| compound | functional | remark | energy of formation [eV/atom] |
|---|---|---|---|
| amorphous Mn74Si26 | ML-DFT (r2SCAN) | a learned potential made the glass | 0.0 |